(001)-oriented chromium(III) oxychloride surface (Pmmn); ML-r²SCAN+U+rVV10; ionization energy 6.9 eV